These calculated values have been blurred a little, so none is exact

{"formula": "diamond cubic Si", "sg": "Fd-3m", "case": "In on Si's site next to interstitial Co", "xc": "approximate HSE06", "binding energy (positive if they attract) (In_Si(-1) + Co_i(+1) → In_Si–Co_i(0)) [eV]": 0.5}